Output of a DFT surrogate for materials that may not exist

Calculations on Mn4Ti24Se3S11 (F-43m) with ML-r²SCAN yield a plasma frequency of 1.3 eV.
Calculations on GaRu5Ta6 (Immm) with ML-r²SCAN yield a plasma frequency of 3.4 eV.
Calculations on Sn4Al2NbMg3Ge6 (I4/mmm) with ML-r²SCAN yield a plasma frequency of 3.7 eV.
With ML-r²SCAN, we obtain for Rh2NiMgSb (P4/mmm) a plasma frequency of 3.7 eV.
With ML-r²SCAN, we obtain for Ni2NaSi (Fm-3m) a r2SCAN plasma frequency of 6.1 eV.
With ML-r²SCAN, we obtain for CuRuYLa (F-43m) a plasma frequency of 4.7 eV.
Calculations on InAu6Mg (I4/mmm) with ML-r²SCAN yield a plasma frequency of 7.5 eV.
Calculations on Ni4CoFeHfLa (Cmmm) with ML-r²SCAN yield a plasma frequency of 2.9 eV.
With ML-r²SCAN, we obtain for BiAu4Mg5 (P4/mmm) a plasma frequency of 7.5 eV.
Calculations on Rh6Pd3In2Ca3 (Cmmm) with ML-r2SCAN, from the Fermi surface yield an average plasma frequency ωp of 3.5 eV.
With ML-r²SCAN, we obtain for Co9B4Pt2 (Pmn21) a r2SCAN plasma frequency of 2.8 eV.
With ML-r2SCAN, from the Fermi surface, we obtain for In3Cu2Ge (P-4m2) an average plasma frequency ωp of 7.1 eV.